Rough figures, taken from calculations and perturbed at random

approximate HSE predicts that the (Y_Hf–Ta_Hf) defect complex in ferroelectric orthorhombic hafnia has a donor level (0/+) above E_v of 0.02 eV.